According to ML-r²SCAN+rVV10 and r²SCAN, Bi1 K2 Sc1 Te4 (Pmmn) has an electron polaron mass of 0.60 m_e. At the ML-r²SCAN+rVV10 level, Rb2PdOS (Imm2) shows a distance to the next valence band of 0.572 eV.